Estimates, from a fitted model

For each compound: ML-estimated band gap [eV]; ML-estimated formation enthalpy [eV/atom]; ML-estimated bulk modulus K [GPa]; ML-estimated highest optical mode frequency [wavenumbers]
PrH3 is 2.20 -0.60 75 1400
Bi0.59Sb1.41Se2.73O0.27 is 0.83 -0.34 38.8 320
RbBa3LiP4O14 is 6.90 -3.0 52 1200
O9F8 is 4.55 -0.10 4.67 1400
TeO (tellurium monoxide) (C2/m, no. 12) is 2.17 -0.8 33.4 540
Mn2Ga4Pb3Se2S10 is 2.10 -0.78 40.2 390
Al0.56Ga0.44As is 2.10 -0.52 75 370
EuV4Cu3O12 is 0.35 -2.2 227 710
CsLaSe3 is 1.89 -1.6 27.9 240
Ba2EuP2 is 0.95 -1.3 36.5 210
Hg2V1.8Sr0.2H4O9 is 2.96 -1.4 50 2300
Sr2.95Ca0.05N2 is 1.16 -0.72 61 470
La3CuSiS7 is 2.63 -1.9 68 550
Cs4PbI4.5Br1.5 is 3.40 -1.5 9.6 120
CsVCuO4 is 1.86 -2.0 39.0 930
Rb1.71Cs0.29TeBr6 is 2.08 -1.2 14.5 200